Estimated by a model fitted to DFT

compound	method	remark	ideal work of separation [J/m2]
hexagonal PdTe (10-10) on tetragonal Ta3B2 (111)	surrogate r2SCAN+rVV10	-	2.73
rock-salt NiO (100) on rhombohedral KDyS2 (0001)	surrogate r2SCAN+rVV10	-	0.32
MAX-phase Ti2GaN (10-10) on cubic MgPd (100)	surrogate r2SCAN+rVV10	-	2.11
orthorhombic ZrGe2 (001) on pyrochlore La2Sn2O7 (100)	surrogate r2SCAN+rVV10	this method failed a lab check: work of separation	2.22